Estimated by a model fitted to DFT

[estimated r2SCAN+rVV10] Fm-3m TiN(100) on I4/mmm Sr4P2O(110) (remark: this method failed a lab check: work of separation): work of separation = 0.5 J/m²
[estimated r2SCAN+rVV10] K2PtS2(001) with a Ca(100) overlayer (remark: this method failed a lab check: work of separation): work of separation = 0.54 J/m²
[estimated r2SCAN+rVV10] Ni(001) deposited on Sr-ended cubic perovskite-structured SrVO3(001) (remark: this method has passed no lab check, and failed one on pairs that react): work of separation = 1.38 J/m²
[estimated r2SCAN+rVV10] La(001) on W-ended WC(0001) (tungsten carbide structure) (remark: this method has passed no lab check, and failed one on pairs that react): work of separation = 2.72 J/m²
[estimated r2SCAN+rVV10] Co(0001) deposited on Mo-ended rhombohedral MoB2-structured MoB2(0001) (remark: this method has passed no lab check, and failed one on pairs that react): work of separation = 4.9 J/m²
[estimated r2SCAN+rVV10] SnS2(0001) with a Nb5B6(010) overlayer (remark: this method failed a lab check: work of separation): work of separation = 3.3 J/m²
[estimated r2SCAN+rVV10] Rb2TeCl6(111) with a Pd2Si(10-10) overlayer (remark: this method failed a lab check: work of separation): work of separation = 0.49 J/m²
[estimated r2SCAN+rVV10] Pnma CoB(110) on F-43m GaAs(110) (remark: this method failed a lab check: work of separation): work of separation = 2.47 J/m²
[estimated r2SCAN+rVV10] P63mc AlN(11-20) on Pmc21 ScAlN2(010) [wurtzite (10-10)]: work of separation = 1.75 J/m²
[estimated r2SCAN+rVV10] InF3(10-14) with a NbIr3(100) overlayer (remark: this method failed a lab check: work of separation): work of separation = 2.76 J/m²
[estimated r2SCAN+rVV10] Mg(10-10) with an YbIn(110) overlayer: work of separation = 1.61 J/m²
[estimated r2SCAN+rVV10] P42/nmc ZrO2(101) on Pnma ThS2(011): work of separation = 1.21 J/m²
[estimated r2SCAN+rVV10] ZrMo2(111) with a cubic La(111) overlayer: work of separation = 3.39 J/m²
[estimated r2SCAN+rVV10] P42/mcm AgTaF6(110) on I41/amd ScVO4(101): work of separation = 0.55 J/m²
[estimated r2SCAN+rVV10] Te(10-10) with a Cu2HgSiTe4(110) overlayer: work of separation = 0.4 J/m²
[estimated r2SCAN+rVV10] cubic C(110) with a Ti5Se4(100) overlayer (remark: this method failed a lab check: work of separation): work of separation = 2.87 J/m²
[estimated r2SCAN+rVV10] Cr5B3(001) with a Mg(0001) overlayer: work of separation = 2.86 J/m²
[estimated r2SCAN+rVV10] Si2CN4(100) with a NbSi2(0001) overlayer (remark: this method failed a lab check: work of separation): work of separation = 1.74 J/m²
[estimated r2SCAN+rVV10] MnF2(100) with a CaF2(110) overlayer: work of separation = 0.67 J/m²
[estimated r2SCAN+rVV10] Au(111) with a Zr5Te4(100) overlayer: work of separation = 1.45 J/m²
[estimated r2SCAN+rVV10] Co2FeAl(111) with a FeCo(110) overlayer: work of separation = 4.55 J/m²
[estimated r2SCAN+rVV10] Ta(110) with a Ti2O(0001) overlayer: work of separation = 4.7 J/m²
[estimated r2SCAN+rVV10] Mo(110) deposited on molybdenum disilicide-structured MoSi2(101) (remark: this method has passed no lab check, and failed one on pairs that react): work of separation = 4.38 J/m²
[estimated r2SCAN+rVV10] SrO2(001) with an Au(111) overlayer (remark: this method failed a lab check: work of separation): work of separation = 0.68 J/m²
[estimated r2SCAN+rVV10] Sc2Te3(001) with a MoSi2(101) overlayer (remark: this method failed a lab check: work of separation): work of separation = 1.04 J/m²
[estimated r2SCAN+rVV10] PtGe(011) with a Hf(10-11) overlayer: work of separation = 3.66 J/m²
[estimated r2SCAN+rVV10] MgSc2S4(100) with a HoHg(100) overlayer (remark: this method failed a lab check: work of separation): work of separation = 2.15 J/m²
[estimated r2SCAN+rVV10] P4/mmm MnGa(001) on P6/mmm TiB2(10-12): work of separation = 4.61 J/m²
[estimated r2SCAN+rVV10] TaSi2(0001) with a Fe(110) overlayer: work of separation = 5.05 J/m²
[estimated r2SCAN+rVV10] NiSb(0001) with an IrO2(101) overlayer: work of separation = 2.72 J/m²
[estimated r2SCAN+rVV10] MnIr(110) with a Gd2BiO2(101) overlayer: work of separation = 2.19 J/m²
[estimated r2SCAN+rVV10] TaP(001) with a W5Si3(110) overlayer: work of separation = 5.25 J/m²